* KLiLa2Ti2S8 [P4/nmm]: ML-r2SCAN (remark: without LO-TO splitting) top optical phonon 495 cm⁻¹
* CuP4S3Br [Cmce, orthorhombic]: ML-r²SCAN+rVV10 hole mass 1.92 m_e
* a-Si0.64Sc0.26Ti0.1O1.87: ML-r2SCAN (remark: a learned potential made the glass) predicted gap with tail states 3.46 eV
* Al3Be on amorphous HfSiO4: ML-r2SCAN (remark: a learned potential made the glass; this method failed a lab check) effective work function 3.91 eV
* Fe5RhB2O12 [P21/m, monoclinic]: ML-r2SCAN electronic permittivity by r2SCAN 6.07
* a-Ge28S6Sb37Se29: ML-r²SCAN+rVV10 (remark: a learned potential made the glass) Young's modulus 31.0 GPa
* NaCoGaF6 [P-31c, trigonal]: ML-r²SCAN+U predicted band gap 4.15 eV
* Mg2PN3(100)/cubic BN(110) heterostructure: ML-r²SCAN+rVV10 with HSE06 band edges valence offset (film less substrate) 2.19 eV
* Pd2MnGe [Fm-3m, cubic], (110) surface plane: ML-r2SCAN surface energy 1.11 J/m²
* NdCo3Ga2 [P6/mmm]: ML-r2SCAN (remark: 4f levels left out) predicted band gap 0.00 eV
* CuMg2WO6 [P21/c, monoclinic], neutral V_O center, oxygen chemical potential at its upper limit: ML-r2SCAN defect formation energy 3.30 eV
* BeZnSO [P1], temperature: 300: ML-r²SCAN+rVV10 mean lattice thermal conductivity with one isotope of each element at 300 K by the Boltzmann equation in r2SCAN 18.9 W/(m K)
* ScInFe2O6 [Pna21, orthorhombic]: ML-r2SCAN energy of formation -2.24 eV per atom
* Si(111) covered by Zr3Au, with Cl segregated at the interface: ML-r2SCAN interface energy -0.72 J/m²
* Li9Cd2Se2I4Br5 [P1, triclinic]: ML-r²SCAN+rVV10 mean electron mass 0.44 electron masses
* Ia-3 Sc2O3(100) on Imma Zn2SnO4(010) [spinel (110)]: ML-r²SCAN+rVV10 with HSE06 band edges valence offset (film less substrate) -0.66 eV
* FrBa2Tl3I8 [Cmmm, orthorhombic]: ML-r²SCAN+rVV10 hole mass 1.18 m_e
* In0.75Ga0.25As/Al0.875Ga0.125As0.8125P0.1875 interface on GaAs(001): ML-HSE06 + spin-orbit coupling (remark: this method failed a lab check) hole barrier from the first layer into the second 0.81 eV
* CaTiPt2Ga [I-4m2, tetragonal]: ML-r2SCAN plasma frequency 3.27 eV
* Ag2GaSbSe4 [I-4, tetragonal], neutral V_Sb center, antimony chemical potential at its upper limit: ML-r²SCAN+rVV10 defect formation energy 1.26 eV
* Ti3Zn3C [Fd-3m, cubic], (111) surface plane: ML-r2SCAN surface energy 2.01 J/m²
* a-Se26Si28Te46: ML-r²SCAN+rVV10 (remark: a learned potential made the glass) formation energy -0.12 eV/atom
* KSiBO4 [P31c, trigonal], V_O center: ML-DD-RSH-CAM (remark: further charges may be stable) transition level above valence band (0/-1) 9.01 eV
* AlGaSb2(110) covered by VPt2: ML-r2SCAN interface energy 0.12 J/m²